Within ML-r2SCANh, monoclinic Be$_8$Ti$_{15}$PdO$_{40}$ (Cm, monoclinic) is found to have an estimated bandgap energy of 2.7 eV.